ML-HSE06, on the structure from r2SCAN predicts that Sr3CaCdCo2O8 [Fd-3m] has an ion-clamped dielectric constant from the HSE06 hybrid functional of 4.26. ML-r2SCAN+rVV10 gives Eu2Sn5Sb3Ir5 [P4332] a formation energy per atom of -0.52 eV per atom.